Estimates, from a fitted model

# ML-estimated bulk modulus [GPa]; ML-estimated heat of formation [eV atom⁻¹]; ML-estimated rigidity modulus [GPa]; ML-estimated Debye characteristic temperature [kelvin]
vanadium boride (V₂B) 237 -0.60 180 788
samarium tungsten oxide (Sm₂W₃O₁₂) 72 -2.8 34 297
Zn0.15Mn2.775Ca0.081Mg0.069Al1.9Si3O12 179 -3.0 100 720
HfCo2O4 171 -2.3 65 427
intermetallic Ga₉Pd₁₃ 154 -0.67 49 292
LiCu₃(RhO₃)₂ 136 -1.0 40 348
Fe₁.₉Mg₀.₁SiO₄ 143 -2.2 53 521
iron dihydride 117 0.00 71 640
Ca₀.₁Ba₁.₉NiTeO₆ 105 -2.2 49 367
praseodymium iron oxide (Pr₃FeO) 67 -1.2 27 206
barium lanthanum iron oxide (Ba₀.₈La₀.₂FeO₂.₈₃₃) 138 -2.5 70 438
Y1.29La0.71Ni7 (P63/mmc) 133 -0.34 56 344
YGeSi 85 -0.64 44 349
Al₆FeHO₁₁ 198 -3.0 100 800
SrZr(BO3)2 105 -3.2 51 493
Cr2ZnC 168 -0.12 90 533
intermetallic Hf₃TaMn₈ 158 -0.22 90 354
NdFeAsO₀.₄₅F₀.₅₅ 90 -2.0 46 302
titanium niobium carbide (Ti₀.₀₈Nb₀.₉₂C₀.₉₆₄) (Fm3̄m) 294 -0.74 200 785
Er2CGe4N6 120 -0.67 72 440
sodium hexasulfide 15.6 -0.56 9 237
GdPH₅NO₇ (P1̄) 48.0 -1.8 20 361
RbYO2 86 -3.0 53 400
tantalum hafnium carbide (Ta₀.₉₄Hf₀.₀₆C₀.₉₉₄) 342 -0.75 220 589
zinc metagermanate 195 -1.9 64 491
SrFe2Cl8 19.7 -1.5 8 191
manganese diantimonide (I4/mcm) 49.5 -0.12 31 240
copper bismuth oxide (Cu₁.₉Bi₀.₁O) 104 -0.59 11 184
Ti0.82V0.18 105 0.00 38 321
SbSe2 29.6 -0.21 14 172
barium samarium aluminum oxide (BaSm₂Al₂O₇) 157 -3.6 100 528
europium cadmium antimonide (Eu₂CdSb₂) 41.1 -1.0 24 190